## ScZn/InAlP$_{2}$(001)
ML-r²SCAN results
interface energy: -0.87 J/m²

## Ho/In$_{2}$AsP(110)
ML-r²SCAN results
interface energy: -3.75 J/m²

## AuSn/GaN(000$\bar{1}$)
ML-r²SCAN results
interface energy: 1.31 J/m²

## RhBi/In$_{2}$AsP(001)
ML-r²SCAN results
interface energy: 0.46 J/m²

## Y/InGaP$_{2}$(001)
ML-r²SCAN results
interface energy: -3.83 J/m²

## VNi$_{3}$/AlN(0001)
ML-r²SCAN results
interface energy: 2.54 J/m²

## VIr/diamond(110)
ML-r²SCAN results
interface energy: 3.95 J/m²

## Ca$_{5}$Si$_{3}$/BeTe(001)
ML-r²SCAN results
interface energy: -0.95 J/m²